Values estimated by a neural network for real and hypothetical materials:

ML-r2SCAN meta-GGA gives monoclinic ScMoN2 (No. 12) a mean linear thermal expansion at 300 K of 6.2 ppm/K.

ML-r2SCAN, quasi-harmonic to first order predicts that MgCoIn4 (Pmma) has a mean linear thermal expansion at 300 K by r2SCAN of 17.2 10⁻⁶/K.

ML-r2SCAN, quasi-harmonic to first order predicts that monoclinic MgZr2TaN4 (No. 10) has a mean linear thermal expansion at 300 K by r2SCAN of 7.6 10⁻⁶/K.

ML-r2SCAN+rVV10, quasi-harmonic to first order gives tetragonal CuTeSe (No. 119) a mean linear thermal expansion at 300 K by r2SCAN of 12.7 10⁻⁶/K.

ML-r2SCAN, quasi-harmonic to first order predicts that hexagonal Ca6Zr3Nb3O16 (No. 189) has a mean linear thermal expansion at 300 K by r2SCAN of 7.9 10⁻⁶/K.

ML-r2SCAN, quasi-harmonic to first order gives monoclinic Ta2V2C3 (No. 12) a mean linear thermal expansion at 300 K by r2SCAN of 5.1 10⁻⁶/K.

ML-r2SCAN, quasi-harmonic to first order gives tetragonal SOsRhCo2 (No. 119) a mean linear thermal expansion at 300 K by r2SCAN of 10.5 10⁻⁶/K.

ML-r2SCAN meta-GGA gives cubic Sc3Mg3S (No. 227) a mean linear thermal expansion at 300 K of 14.7 ppm/K.